# Surrogate-model predictions for known or invented materials (not first-principles results)

Task: estimate the ML-r²SCAN result for Zr9Nb3Pb2O20F15 [Cm].
Answer: hole mass 2.94 m_e

Q: What does ML-r²SCAN+U give for CrSi4O12 [Pbcn]?
A: The hole mass is 12.4 m_e.

Q: What does ML-r²SCAN+rVV10, averaged at 300 K give for Hg2OI2 [P212121, No. 19]?
A: The mean hole mass is 1.60 mₑ.

Task: estimate the ML-r²SCAN+rVV10 result for CuB2C8N8 [C2/m].
Answer: hole mass 12.9 m_e

Task: estimate the ML-r²SCAN+rVV10 result for Fr4ZnAs2 [R-3m].
Answer: hole mass 1.35 m_e

Q: What does ML-r²SCAN give for Pb2CuNb3O10 [P21, No. 4]?
A: The hole mass is 9.3 m_e.

Task: estimate the ML-r²SCAN+U result for As5O12 [P21/c].
Answer: hole mass 4.9 m_e

Q: What does ML-r²SCAN+U+rVV10 give for Cs3Er2Fe3Br17 [P1, No. 1]?
A: The hole mass is 16.3 m_e.

Q: What does ML-r²SCAN give for KRbNb2H6F6 [P42/mcm, No. 132]?
A: The hole mass is 3.22 m_e.

Task: estimate the ML-r²SCAN+rVV10 result for Rb2TiBr2Cl4 [I4/mmm, No. 139].
Answer: hole mass 1.65 m_e

Task: estimate the ML-r²SCAN result for CaZnPt2O6 [Cmmm, No. 65].
Answer: hole mass 1.68 m_e

Task: estimate the ML-r²SCAN+rVV10 result for MgP3Te [P21].
Answer: hole mass 0.95 m_e

Task: estimate the ML-r²SCAN+rVV10 result for KSbGe2Br8 [P-1, No. 2].
Answer: hole mass 1.88 m_e

Q: What does ML-r²SCAN+U give for Li4PdV2SiO10 [P-4m2, No. 115]?
A: The hole mass is 7.6 m_e.

Q: What does ML-r²SCAN give for LiLa3SiS7 [P63]?
A: The hole mass is 1.62 m_e.

Task: estimate the ML-r²SCAN result for HfO(C2O4) [C2/c, No. 15].
Answer: hole mass 2.56 m_e

Q: What does ML-r²SCAN+rVV10 give for C19H15O2P [P-1, No. 2]?
A: The hole mass is 10.8 m_e.

Task: estimate the ML-r²SCAN+U result for ScZn2Fe4CoO12 [P-1, No. 2].
Answer: hole mass 3.23 m_e

Q: What does ML-r²SCAN give for La2(HAsO3)3·2H2O [P-1, No. 2]?
A: The hole mass is 8.7 m_e.

Q: What does ML-r²SCAN give for LaBiZnO4 [Pmmm, No. 47]?
A: The hole mass is 1.20 m_e.

Q: What does ML-r²SCAN give for K2AgH3 [Cmce]?
A: The hole mass is 2.13 m_e.

Q: What does ML-r²SCAN give for ZnBeGe2N4 [I-4]?
A: The hole mass is 1.01 m_e.

Q: What does ML-r²SCAN+U give for Ba2CrAmO6 [Fm-3m]?
A: The hole mass is 3.03 m_e.

Task: estimate the ML model of a calculation of effective masses (r²SCAN on HSE06's structure, without spin-orbit coupling) result for LiBC4N4 [P-43m, No. 215].
Answer: mean hole mass 9.3 mₑ

Q: What does ML-r²SCAN give for LiScSnN3 [Cmc21, No. 36]?
A: The hole mass is 1.62 m_e.

Q: What does ML-r²SCAN give for Li2CaMg(PO4)2 [P-3, No. 147]?
A: The hole mass is 5.7 m_e.

Q: What does ML-r²SCAN give for AtSr2Nb3O10 [P41212, No. 92]?
A: The hole mass is 2.33 m_e.

Task: estimate the ML-r²SCAN+rVV10 result for C4H14Cl2N2O [C2/c].
Answer: hole mass 8.9 m_e

Task: estimate the ML-r²SCAN+rVV10 result for Nb3Sn3Se2I8Br6 [R32, No. 155].
Answer: hole mass 4.7 m_e

Q: What does ML-r²SCAN+rVV10 give for MgSnTe2 [P63mc, No. 186]?
A: The hole mass is 0.43 m_e.

Q: What does ML-r²SCAN+rVV10 give for Na2MnGe2Se6 [I4/mcm, No. 140]?
A: The hole mass is 2.52 m_e.

Task: estimate the ML-r²SCAN result for C6H10ClNO [C2/c, No. 15].
Answer: hole mass 7.8 m_e